Learned estimates of DFT results for materials that may not exist.

crystal  symmetry  system  functional  phonon frequency at which cumulative κ$_{lat}$ reaches 50% of the total [cm⁻¹]
YAsF8  P21/m  at 300 K  ML-r2SCAN meta-GGA  48.2
magnesium tungsten oxide (MgWO$_3$)  No. 62  at 300 K  ML-r2SCAN+U  70.0